Estimates for ideal, clean interfaces

Calculations on a TiSi2 (010) [Cmcm]/orthorhombic Cu2SnTe3 (010) stack with surrogate r²SCAN+rVV10 yield a work of separation of 1.42 J/m².
Calculations on an In (101) coating on VN (110) with surrogate r²SCAN+rVV10 (remark: this method has passed no lab check, and failed one on pairs that react) yield a work of separation of 1.87 J/m².
With surrogate r²SCAN+rVV10, we obtain for I4/mmm TaNi2(110) on P63/mmc PtSb(10-11) a work of separation of 3.18 J/m².
Calculations on a tetragonal SnO (001)/cubic CoCr2O4 (100) stack with surrogate r²SCAN+rVV10 yield a work of separation of 0.94 J/m².